Machine-learning estimates, not calculations

| formula | space group | system | theory | binding energy of the +2 complex [eV] |
|---|---|---|---|---|
| HfO2 | Pca21 | W at a Hf site beside Li on the Hf site | estimated HSE06 | 0.51 |